# Values estimated by a neural network for known or invented materials (not calculations)

ML-r2SCAN meta-GGA run on La2HgO4 (C2/m) finished: conduction-band effective mass = 1.27 m_0
ML-r²SCAN+rVV10 run on K4Y4Hg4Se9S3 (P-1) finished: conduction-band effective mass = 0.33 m_0